# Predictions of a model fitted to DFT for known or invented materials (not first-principles results)

We ran ML-r2SCAN+rVV10 on Sn₃Cl₄Br₂ (P3̄m1) and found that its effective mass of holes is 1.92 m0.
We ran ML-r2SCAN+U on VPbF₅ (P1̄) and found that its effective mass of holes is 11.2 m0.